Estimated by a model fitted to DFT

At the ML-estimated r²SCAN+rVV10 level, CuSe2(010) (Pnnm) grown on NbPd3(112) (I4/mmm) shows a work of separation of 1.9 J/m². At the ML-estimated r²SCAN+rVV10 level, HfTe5(010) (Cmcm) grown on Os(0001) (P6_3/mmc) shows a work of separation of 1.34 J/m². At the ML-estimated r²SCAN+rVV10 level, LaCuO3(10-14) (R-3c) grown on Ti6Ge5(010) (Ibam) shows a work of separation of 4.93 J/m². According to ML-estimated r²SCAN+rVV10, Pnma IrGe(001) on Fm-3m SrF2(111) (remark: this method failed a lab check: work of separation) has a work of separation of 0.54 J/m². According to ML-estimated r²SCAN+rVV10, Cmcm Fe3Al2Si4(001) on P6/mmm Li3N(10-10) (remark: this method failed a lab check: work of separation) has a work of separation of 1.66 J/m². At the ML-estimated r²SCAN+rVV10 level, P3m1 CuScS2(11-20) on Fdd2 Ba3P4(110) shows a work of separation of 1.05 J/m². At the ML-estimated r²SCAN+rVV10 level, TaP(101) (I4_1md) grown on YbHg(111) (Pm-3m) shows a work of separation of 2.18 J/m². According to ML-estimated r²SCAN+rVV10, NiSi2(111) (Fm-3m) grown on LuS(100) (Fm-3m) has a work of separation of 1.89 J/m². At the ML-estimated r²SCAN+rVV10 level, the La(111)/Ta-terminated Ta2AlC(0001) interface (remark: this method has passed no lab check, and failed one on pairs that react) shows a work of separation of 3.13 J/m². At the ML-estimated r²SCAN+rVV10 level, Pbcn FeAl3Si2(001) on P6/mmm TaB2(10-12) shows a work of separation of 3.71 J/m². According to ML-estimated r²SCAN+rVV10, MoO2(10-1) (P2_1/c) grown on CoSn2(100) (I4/mcm) has a work of separation of 0.81 J/m². According to ML-estimated r²SCAN+rVV10, LaMg2(111) (Fd-3m) grown on CsICl2(01-12) (R-3m) (remark: this method failed a lab check: work of separation) has a work of separation of 2.21 J/m².